Machine-learning estimates, not calculations

monoclinic HfO2 in P21/c, La on Hf's site next to interstitial F
functional: surrogate hybrid DFT (HSE06)
binding energy (positive if they attract) (Fermi level at the conduction band's bottom): 0.43 eV